Surrogate-model predictions for real and hypothetical materials (not first-principles results):

We ran ML-r2SCAN+rVV10 on amorphous H0.5Si0.38C0.12 (2.323 g/cm3) (remark: a learned potential made the glass) and found that its elastic modulus is 114 GPa.

When a film of Ag on c-BN(110) is calculated with ML-r2SCAN with HSE06 band edges (remark: this method failed a lab check), the n-type SBH is 1.98 eV.

When TiRuNi<sub>14</sub> (No. 123) is calculated with ML-r2SCAN, the bare plasma frequency ω<sub>pl</sub> is 3.59 eV.

When the (010) surface of Ta3In2GaCo3S15 (Pm) is calculated with ML-r2SCAN+rVV10, the specific surface energy is 0.45 J/m².

When Ho<sub>0.9</sub>Si<sub>0.1</sub>O<sub>1.55</sub> on a ML WSe<sub>2</sub> substrate is calculated with ML-r2SCAN with hybrid band edges (remark: a learned potential made the glass; this method failed a lab check; 4f levels left out), the conduction band offset E<sub>c</sub>(Ho<sub>0.9</sub>Si<sub>0.1</sub>O<sub>1.55</sub>) − E<sub>c</sub>(WSe<sub>2</sub>) is 2.62 eV.

When Nb<sub>2</sub>V<sub>3</sub>C<sub>4</sub> (No. 12) is calculated with ML-r2SCAN, the bare plasma frequency ω<sub>pl</sub> is 3.61 eV.

When a-Te<sub>0.84</sub>As<sub>0.1</sub>Hf<sub>0.06</sub> is calculated with ML-r2SCAN with HSE06's shift (remark: a learned potential made the glass; this method failed a lab check), the predicted Tauc-plot optical bandgap is 0.61 eV.

When a-SiGeO<sub>x</sub> (Si:Ge = 90:10) is calculated with ML-r2SCAN+rVV10 (remark: a learned potential made the glass), the ρ is 2.36 g/cc.